Estimated by a model fitted to DFT

estimated r2SCAN+rVV10 run on P6/mmm YGa2(10-11) on Im-3m Li(110) finished: work per unit area to separate the interface into two free surfaces = 1.67 J m⁻²
estimated r2SCAN+rVV10 run on rutile iridium oxide (100) grown on tetragonal trinickel phosphide (110) finished: work per unit area to separate the interface into two free surfaces = 2.15 J m⁻²
estimated r2SCAN+rVV10 run on rhombohedral trinickel diselenide (01-12) grown on orthorhombic antiperovskite Sr3SiO(100) (remark: this method failed a lab check: work of separation) finished: work per unit area to separate the interface into two free surfaces = 1.55 J m⁻²
estimated r2SCAN+rVV10 run on α-Ti2Se(100) grown on fcc aluminum(100) finished: work per unit area to separate the interface into two free surfaces = 2.57 J m⁻²